According to ML-DFT-HSE06, K2Na2Ru2NF15 [P-31c] has a high-frequency dielectric constant ε$_{∞}$ of 2.1.
According to ML-DFT-r2SCAN, Sr$_{2}$HfHgCl$_{4}$O$_{15}$ [C2/c] has a high-frequency dielectric constant ε$_{∞}$ of 3.0.
According to ML-r2SCAN0, Hf$_{2}$TiO$_{6}$ (hafnium titanium oxide) [P3$_{1}$12] has a high-frequency dielectric constant ε$_{∞}$ of 4.5.
According to ML-r2SCAN and r2SCAN+rVV10, KAgTe (potassium silver telluride) [P4/nmm] has a high-frequency dielectric constant ε$_{∞}$ of 6.0.
According to ML-DFT-HSE06, Li$_{4}$InSbO$_{6}$ [C2] has a high-frequency dielectric constant ε$_{∞}$ of 3.3.
According to ML-r2SCAN+U and HSE06, Ga$_{2}$SrMnO$_{6}$ (gallium strontium manganese oxide) [P2$_{1}$/c] has a high-frequency dielectric constant ε$_{∞}$ of 4.1.
According to ML-DFT-r2SCAN, Ba7MgBe14As14P2 [P-3m1] has a high-frequency dielectric constant ε$_{∞}$ of 10.
According to ML-DFT-r2SCAN, LaSc$_{4}$Se$_{3}$N$_{3}$ [P2$_{1}$] has an electronic dielectric permittivity ε$_{el}$ (r2SCAN meta-GGA) of 8.